Predictions of a model fitted to DFT for possibly hypothetical materials (not first-principles results):

Q: What does ML-r²SCAN give for MoNi4Ga3 (P4/mmm)?
A: The size of the spin polarisation at Fermi level is 4 %.

Q: What does ML-r²SCAN give for GdRh3 (P63/mmc)?
A: The size of the spin polarisation at Fermi level is 18 %.

Task: estimate the ML-r²SCAN result for Co₂CrRu₂YZn₂ (#12).
Answer: size of the spin polarisation at Fermi level 1 %

Task: estimate the ML-r2SCAN+rVV10 result for Zr2Fe3Bi3 (I-43m).
Answer: size of the spin polarisation at Fermi level 25 %